Estimates for ideal, clean interfaces

surrogate r²SCAN+rVV10 run on Fm-3m Ca(100) on Pna21 BiInO3(100) (remark: this method failed a lab check: work of separation) finished: work of separation W_sep = 2.48 J/m²
surrogate r²SCAN+rVV10 run on hexagonal GaN(112̄0)/InPO₄(011) interface finished: work of separation W_sep = 1.08 J/m²
surrogate r²SCAN+rVV10 run on Nb₆C₅(111̄)/Sn(110) interface finished: work of separation W_sep = 2.54 J/m²
surrogate r²SCAN+rVV10 run on Im-3m W(100) on P63mc AlN(10-10) (remark: this method failed a lab check: work of separation) finished: work of separation W_sep = 3.2 J/m²
surrogate r²SCAN+rVV10 run on V₂Se₉(110)/MgGeAs₂(100) interface finished: work of separation W_sep = 0.79 J/m²
surrogate r²SCAN+rVV10 run on TiTc(100)/KNdS₂(101̄4) interface (remark: this method failed a lab check: work of separation) finished: work of separation W_sep = 1.75 J/m²
surrogate r²SCAN+rVV10 run on Sr₂Nb₅O₉(001)/AgSbF₆(100) interface (remark: this method failed a lab check: work of separation) finished: work of separation W_sep = 2.89 J/m²
surrogate r²SCAN+rVV10 run on ZnTe(110)/ZnAl₂O₄(100) interface finished: work of separation W_sep = 0.97 J/m²
surrogate r²SCAN+rVV10 run on Cc Cu2GeS3(010) on P-3m1 HfS2(0001) finished: work of separation W_sep = 0.23 J/m²
surrogate r²SCAN+rVV10 run on SnO₂(110)/SrTiO₃(110) interface finished: work of separation W_sep = 1.18 J/m²
surrogate r²SCAN+rVV10 run on PtGe₂(110)/Ni₃S₂(101̄1) interface finished: work of separation W_sep = 1.48 J/m²
surrogate r²SCAN+rVV10 run on Ca(001) on rock salt-structured ZrC(001) (remark: this method has passed no lab check, and failed one on pairs that react) finished: work of separation W_sep = 1.5 J/m²